At the ML-r2SCAN+rVV10 level, CdAgBr$_2$F$_2$ (No. 14) (at 300 K) shows a heat capacity weighted anharmonic linewidth percent of frequency of 5.45.

According to ML-r2SCAN, CaHfTi2O7 (C2) (at 300 K) has a heat capacity weighted anharmonic linewidth percent of frequency of 5.51.

According to ML-r2SCAN, BaCuO2 (Cmcm) (at 300 K) has a heat capacity weighted anharmonic linewidth percent of frequency of 3.01.

According to ML-r2SCAN, Ba4YGe3AuO12 (P21) (at 300 K) has a heat capacity weighted anharmonic linewidth percent of frequency of 4.69.